Estimated by a model fitted to DFT

Within surrogate r2SCAN+rVV10, an Ir2Si (100)/SrGa4 (101) stack is found to have a work per unit area to separate the interface into two free surfaces of 3.48 J/m².

Cu3Au (111) on an orthorhombic perovskite-type LaGaO3 (010) substrate was studied in surrogate r2SCAN+rVV10 (remark: this method failed a lab check: a work of adhesion's change between two substrates), where its reversible work per unit area to separate the interface into two free surfaces equals 1.69 J/m².

Within surrogate r2SCAN+rVV10, P-3m1 Co2AlSi2(11-20) on Pnma Ca3SiO(001) (remark: this method failed a lab check: work of separation) is found to have a work per unit area to separate the interface into two free surfaces of 1.63 J/m².

a Bi (0001)/trigonal La2O3 (0001) stack was studied in surrogate r2SCAN+rVV10 (remark: this method failed a lab check: work of separation), where its work per unit area to separate the interface into two free surfaces equals 0.34 J/m².

a ZrW2 (111)/YMg (110) stack was studied in surrogate r2SCAN+rVV10, where its work per unit area to separate the interface into two free surfaces equals 3.48 J/m².

Within surrogate r2SCAN+rVV10, a Mo2C (010)/β-Co (111) stack is found to have a work per unit area to separate the interface into two free surfaces of 4.44 J/m².

Within surrogate r2SCAN+rVV10, a Nb2AlC (0001)/ZrW2 (110) stack is found to have a work per unit area to separate the interface into two free surfaces of 4.83 J/m².

a HfSi2 (010)/TiS2 (0001) stack was studied in surrogate r2SCAN+rVV10 (remark: this method failed a lab check: work of separation), where its work per unit area to separate the interface into two free surfaces equals 2.35 J/m².

a CaMoO4 (112)/Ag3PS4 (010) stack was studied in surrogate r2SCAN+rVV10, where its work per unit area to separate the interface into two free surfaces equals 0.55 J/m².

Within surrogate r2SCAN+rVV10, a KBr (100)/Na2PtO2 (001) stack is found to have a work per unit area to separate the interface into two free surfaces of 0.58 J/m².

a Cr2AlC (10-10)/SrZnF4 (101) stack was studied in surrogate r2SCAN+rVV10 (remark: this method failed a lab check: work of separation), where its work per unit area to separate the interface into two free surfaces equals 1.04 J/m².

a TaS2 (0001)/K2PtCl6 (100) stack was studied in surrogate r2SCAN+rVV10 (remark: this method failed a lab check: work of separation), where its work per unit area to separate the interface into two free surfaces equals 0.2 J/m².

P63/mmc Lu(0001) on P6/mmm AlB2(10-12) was studied in surrogate r2SCAN+rVV10, where its work per unit area to separate the interface into two free surfaces equals 3.98 J/m².

Within surrogate r2SCAN+rVV10, a Sn (101)/FePt (001) stack is found to have a work per unit area to separate the interface into two free surfaces of 3.31 J/m².

a CoSi2 (110)/SrO (100) stack was studied in surrogate r2SCAN+rVV10 (remark: this method failed a lab check: work of separation), where its work per unit area to separate the interface into two free surfaces equals 0.77 J/m².

Nb (110) on a Si-ended FeSi-type CoSi (111) substrate was studied in surrogate r2SCAN+rVV10 (remark: this method has passed no lab check, and failed one on pairs that react), where its reversible work per unit area to separate the interface into two free surfaces equals 4.45 J/m².

Fm-3m Ir(100) on I-4 ZnIn2Te4(100) was studied in surrogate r2SCAN+rVV10 (remark: this method failed a lab check: work of separation), where its work per unit area to separate the interface into two free surfaces equals 2.6 J/m².

an Au (100)/IrP3 (100) stack was studied in surrogate r2SCAN+rVV10 (remark: this method failed a lab check: work of separation), where its work per unit area to separate the interface into two free surfaces equals 1.84 J/m².

Within surrogate r2SCAN+rVV10, a CuScO2 (11-20)/ZnIn2Se4 (100) stack is found to have a work per unit area to separate the interface into two free surfaces of 0.61 J/m².

Within surrogate r2SCAN+rVV10, Al (111) on a rock salt-type ScN (001) substrate (remark: this method failed its lab check) is found to have a reversible work per unit area to separate the interface into two free surfaces of 1.17 J/m².

Fm-3m Cu(100) on P6/mmm MgB2(10-11) was studied in surrogate r2SCAN+rVV10, where its work per unit area to separate the interface into two free surfaces equals 2.67 J/m².

a BaPd (010)/P (010) stack was studied in surrogate r2SCAN+rVV10 (remark: this method failed a lab check: work of separation), where its work per unit area to separate the interface into two free surfaces equals 1.05 J/m².

a CrB (010)/CaS (100) stack was studied in surrogate r2SCAN+rVV10 (remark: this method failed a lab check: work of separation), where its work per unit area to separate the interface into two free surfaces equals 1.38 J/m².

Within surrogate r2SCAN+rVV10, Fm-3m PtIn2(110) on Pm-3m TbHg(110) is found to have a work per unit area to separate the interface into two free surfaces of 2.07 J/m².

Pt (111) on a rhombohedral perovskite-type LaAlO3 (10−10) substrate was studied in surrogate r2SCAN+rVV10 (remark: this method failed a lab check: a work of adhesion's change between two substrates), where its reversible work per unit area to separate the interface into two free surfaces equals 1.12 J/m².

Within surrogate r2SCAN+rVV10, Ir (001) on a Sn-ended 211 MAX-type Ti2SnC (0001) substrate (remark: this method has passed no lab check, and failed one on pairs that react) is found to have a reversible work per unit area to separate the interface into two free surfaces of 4.27 J/m².

Within surrogate r2SCAN+rVV10, a LaPt2 (111)/YbIn (111) stack is found to have a work per unit area to separate the interface into two free surfaces of 2.54 J/m².

Within surrogate r2SCAN+rVV10, Pnnm PtGe2(010) on P-4m2 InGaSb2(001) [zincblende (100)] (remark: this method failed a lab check: work of separation) is found to have a work per unit area to separate the interface into two free surfaces of 1.1 J/m².

Within surrogate r2SCAN+rVV10, Be (0001) on a BaO-ended cubic perovskite-type BaZrO3 (001) substrate (remark: this method failed a lab check: a work of adhesion's change between two substrates) is found to have a reversible work per unit area to separate the interface into two free surfaces of 0.88 J/m².

a PdGa (110)/Ca3AsN (100) stack was studied in surrogate r2SCAN+rVV10 (remark: this method failed a lab check: work of separation), where its work per unit area to separate the interface into two free surfaces equals 2.29 J/m².

Within surrogate r2SCAN+rVV10, a Rb2TeCl6 (100)/GaF3 (10-14) stack is found to have a work per unit area to separate the interface into two free surfaces of 0.4 J/m².

a VNi3 (112)/FeRh (110) stack was studied in surrogate r2SCAN+rVV10, where its work per unit area to separate the interface into two free surfaces equals 4.64 J/m².